Estimated by a model fitted to DFT

Calculations on nickel diffusing interstitially in corundum aluminum oxide (space group R$\bar{3}$c) (singly positive) with ML-r2SCAN yield a migration barrier of 2.03 eV. Calculations on N migration by the interstitial mechanism in Sc2O3 (space group Ia-3) (bixbyite, charge -1) with ML-r2SCAN yield a migration barrier of 1.44 eV. With ML-predicted r2SCAN, we obtain for V$_{\mathrm{As}}$-mediated O$_{\mathrm{As}}$ diffusion in zinc-blende gallium arsenide (space group F$\bar{4}$3m) (net charge 0) a migration barrier of 2.64 eV. With ML-HSE06, we obtain for chromium diffusing interstitially in α-quartz silica (space group P3$_2$21) (singly positive) a migration barrier of 0.35 eV. With estimated HSE06, we obtain for tellurium diffusing interstitially in wurtzite beryllium oxide (space group P6$_3$mc) (doubly positive) a migration barrier of 1.62 eV. With estimated r2SCAN, we obtain for palladium diffusing interstitially in fluorite-type calcium fluoride (space group Fm$\bar{3}$m) (net charge 0) a migration barrier of 0.87 eV. With ML-predicted HSE06, we obtain for Mn migration by the interstitial mechanism in AlN (space group P63mc) (wurtzite, charge +2) a migration barrier of 1.8 eV. Calculations on V$_{\mathrm{S}}$-mediated Se$_{\mathrm{S}}$ diffusion in zinc-blende ZnS (space group F$\bar{4}$3m) (net charge 0) with surrogate HSE06 yield a migration barrier of 2.76 eV.